Estimates, from a fitted model

Recall: the ML-estimated bulk modulus K of Al₁₃C₁₂Ge₄Na is 150 GPa.
GaGe₃Sb₄: ML-estimated bulk modulus K = 53 GPa
Assume the ML-estimated incompressibility of potassium hexabromopalladate(IV) (K₂PdBr₆) is 17 gigapascals.
ML-estimated bulk modulus (Mn₂Tl₁.₉₄Cd₀.₀₆O₇): 202 GPa
"In₀.₀₄Ba₁.₉₆MnS₂Cu₁.₅Se₂","ML-estimated incompressibility","57 GPa"
Input parameters for TiLiNbO: ML-estimated modulus of compression = 134 GPa
Thanks — so TiCo₀.₇Rh₀.₃ has an ML-estimated bulk modulus B of 187 GPa, right?